Surrogate-model predictions

crystal & functional & remark & result \\
\hline
P4/mbm Nb3B2(100) on R-3m LaCuO2(01-12) & surrogate r²SCAN+rVV10 & this method failed a lab check: work of separation & work per unit area to separate the interface into two free surfaces 2.29 J/m² \\
Pnma GeS(100) on F-43m GaSb(110) & surrogate r²SCAN+rVV10 & - & work per unit area to separate the interface into two free surfaces 0.29 J/m² \\
P6/mmm YB2(10-11) on P63/mmc Hf(10-11) & surrogate r²SCAN+rVV10 & - & work per unit area to separate the interface into two free surfaces 3.13 J/m² \\
IrO$_{2}$ (101) (P4$_{2}$/mnm)/LaH$_{2}$ (111) (Fm$\bar{3}$m) interface & surrogate r²SCAN+rVV10 & - & work per unit area to separate the interface into two free surfaces 4.21 J/m² \\
Ta$_{2}$AlC (0001) (P6$_{3}$/mmc)/TeO$_{3}$ (0001) (R$\bar{3}$c) interface & surrogate r²SCAN+rVV10 & this method failed a lab check: work of separation & work per unit area to separate the interface into two free surfaces 7.07 J/m² \\
Pm-3m RuAl(110) on P4/mmm MnIr(110) & surrogate r²SCAN+rVV10 & - & work per unit area to separate the interface into two free surfaces 4.65 J/m² \\
Sr$_{2}$SnS$_{4}$ (100) (Ama2)/GeAsSe (001) (Pnna) interface & surrogate r²SCAN+rVV10 & - & work per unit area to separate the interface into two free surfaces 0.28 J/m² \\
Sr$_{3}$SnO (100) (Pm$\bar{3}$m)/HoTl (110) (Pm$\bar{3}$m) interface & surrogate r²SCAN+rVV10 & - & work per unit area to separate the interface into two free surfaces 1.41 J/m² \\
ScSi (010) (Cmcm)/Hf$_{2}$N$_{2}$S (01$\bar{1}$1) (P$\bar{3}$m1) interface & surrogate r²SCAN+rVV10 & this method failed a lab check: work of separation & work per unit area to separate the interface into two free surfaces 1.24 J/m² \\
Mo$_{3}$Si (110) (Pm$\bar{3}$n)/Ag$_{2}$SO$_{4}$ (011) (Fddd) interface & surrogate r²SCAN+rVV10 & this method failed a lab check: work of separation & work per unit area to separate the interface into two free surfaces 2.57 J/m² \\
MnPt (001) (P4/mmm)/MgAl$_{2}$O$_{4}$ (100) (Fd$\bar{3}$m) interface & surrogate r²SCAN+rVV10 & this method failed a lab check: work of separation & work per unit area to separate the interface into two free surfaces 2.43 J/m² \\
Pnma PtSi(101) on I41/amd HfSiO4(100) & surrogate r²SCAN+rVV10 & this method failed a lab check: work of separation & work per unit area to separate the interface into two free surfaces 0.9 J/m² \\
MnPt (110) (P4/mmm)/ZrMo$_{2}$ (110) (Fd$\bar{3}$m) interface & surrogate r²SCAN+rVV10 & - & work per unit area to separate the interface into two free surfaces 4.19 J/m² \\
CaPdF$_{6}$ (01$\bar{1}$2) (R$\bar{3}$)/Zn$_{2}$PN$_{3}$ (100) (Cmc2$_{1}$) interface & surrogate r²SCAN+rVV10 & - & work per unit area to separate the interface into two free surfaces 1.02 J/m² \\
Ni$_{2}$In$_{3}$ (10$\bar{1}$0) (P$\bar{3}$m1)/NaBr (100) (Fm$\bar{3}$m) interface & surrogate r²SCAN+rVV10 & this method failed a lab check: work of separation & work per unit area to separate the interface into two free surfaces 0.4 J/m² \\
Zr$_{5}$Te$_{4}$ (110) (I4/m)/V$_{2}$AlC (0001) (P6$_{3}$/mmc) interface & surrogate r²SCAN+rVV10 & - & work per unit area to separate the interface into two free surfaces 2.52 J/m² \\
CrB (111) (Cmcm)/PtCoO$_{2}$ (01$\bar{1}$2) (R$\bar{3}$m) interface & surrogate r²SCAN+rVV10 & - & work per unit area to separate the interface into two free surfaces 2.92 J/m² \\
TiSi$_{2}$ (111) (Fddd)/TaN (11$\bar{2}$0) (P$\bar{6}$m2) interface & surrogate r²SCAN+rVV10 & - & work per unit area to separate the interface into two free surfaces 3.01 J/m² \\
P63/mmc Ti(10-10) on R-3 ZnPdF6(0001) & surrogate r²SCAN+rVV10 & this method failed a lab check: work of separation & work per unit area to separate the interface into two free surfaces 9.1 J/m² \\
CeO$_{2}$ (110) (Fm$\bar{3}$m)/CuBr (110) (F$\bar{4}$3m) interface & surrogate r²SCAN+rVV10 & - & work per unit area to separate the interface into two free surfaces 1.04 J/m² \\
WC (11$\bar{2}$0) (P$\bar{6}$m2)/Pt$_{3}$Si (11$\bar{1}$) (C2/m) interface & surrogate r²SCAN+rVV10 & - & work per unit area to separate the interface into two free surfaces 4.77 J/m² \\
Im-3m Cr(100) on Fm-3m SrCl2(111) & surrogate r²SCAN+rVV10 & this method failed a lab check: work of separation & work per unit area to separate the interface into two free surfaces 0.38 J/m² \\
Ru(0001) on CoSi2(110) (fluorite structure) & surrogate r²SCAN+rVV10 & this method has passed no lab check, and failed one on pairs that react & reversible work per unit area to separate the interface into two free surfaces 4.59 J/m² \\
R-3m PtCoO2(11-20) on Pm-3m FeCo(110) & surrogate r²SCAN+rVV10 & - & work per unit area to separate the interface into two free surfaces 3.01 J/m² \\